TlAlS2 (R3m) has a room-temperature ML-estimated out-of-plane lattice constant of 13.58 Å.